Estimates, from a fitted model

# ML-estimated volume per atom [Å³]
In5Te5Br = 33
Cu2P6H8Mo3I6O10 = 18.4
RbSiOF3 = 16.0
LuReBr4Cl3 = 30
Cs0.01Li0.99I = 28
RbMnC2 = 19.7
YCrAgO = 15.9
CaH8C2S2N10 = 11.4